Machine-learning estimates for possibly hypothetical materials (not calculations)

Compound & Symmetry & Theory & Electron-phonon resistivity at 300 K [μΩ cm] \\
\hline
B1 Mo1 Si2 & Cmcm & ML-DFT (PBEsol) & 19.9 \\
Al1 Fe6 Ge7 Sr4 & R-3m & ML-r2SCAN meta-GGA & 131 \\
Lu5Si3C & P63/mcm & ML-DFT (PBEsol) & 141 \\
Ga22 Hf1 P28 Sb1 & Cm & ML-PBEsol + SOC & 75 \\
Au2 Ca3 Ga4 Ir1 Sn1 & Imm2 & ML-PBEsol + SOC & 34.6 \\
Po1 Te5 & Cmcm & ML-DFT (PBEsol) & 36.6 \\
iridium triselenide & Pnma & ML-r2SCAN meta-GGA & 116 \\
Cu3 Ir2 Pd3 Te4 & Cm & ML-r2SCAN meta-GGA & 52 \\
Al2 Lu4 O1 & P-4 & ML-DFT (PBEsol) & 110 \\
Ca1 Ge1 Sn1 & P3m1 & ML-r2SCAN meta-GGA & 59 \\
N4 Sn3 Zr1 & Cmmm & ML-r2SCAN meta-GGA & 32.7 \\
In2 Si1 Sr8 & Immm & ML-DFT (PBEsol) & 105 \\
Mo3 Ti2 V2 & R-3m & ML-r2SCAN meta-GGA & 42.2 \\
Al1 Tb1 & I4/mmm & ML-r2SCAN meta-GGA & 36.7 \\
Pt1 Rb4 & I4/m & ML-r2SCAN meta-GGA & 23.7 \\
TiCr3N4 & Fm-3m & ML-DFT (PBEsol) & 50 \\
Au1 Ca1 Pd1 Y1 & C2/m & ML-r2SCAN meta-GGA & 19.9 \\
Ag1 Au2 Bi2 & P4/mbm & ML-r2SCAN meta-GGA & 38.1 \\
Co1 La2 & P-1 & ML-r2SCAN meta-GGA & 141 \\
Zr2CH & P-3m1 & ML-r2SCAN meta-GGA & 22.2 \\
Ga4 Ge14 N4 Nb8 Zn1 & P4/mbm & ML-r2SCAN meta-GGA & 64 \\
V4H6W2O3 & P-3m1 & ML-r2SCAN meta-GGA & 34.1 \\
yttrium platinum borocarbide & I4/mmm & ML-r2SCAN meta-GGA & 48 \\
Bi1 Fe1 & P4/mmm & ML-r2SCAN meta-GGA & 34.6 \\
As1 Bi2 Ge1 Rh1 Te1 Ti3 & R3m & ML-r2SCAN meta-GGA & 88 \\
As6 Ca1 La3 Pd4 Rh3 & Cmcm & ML-r2SCAN meta-GGA & 83 \\
C8 Si4 V2 Zr11 & Pmmn & ML-r2SCAN meta-GGA & 54 \\
B12 Dy1 Hf2 Tb2 Zr1 & P4/mmm & ML-r2SCAN meta-GGA & 12.1 \\
Ge1 Nb5 Ni3 O12 Sm3 & P6/mmm & ML-DFT (PBEsol) & 59 \\
Sr3Mg7Tl4 & Immm & ML-r2SCAN meta-GGA & 45.7 \\
Ba2Sr3ZnGa3Sn & P63/mmc & ML-PBEsol + SOC & 111 \\
Ag1 Pt3 Ti8 & P4/mmm & ML-r2SCAN meta-GGA & 20.0 \\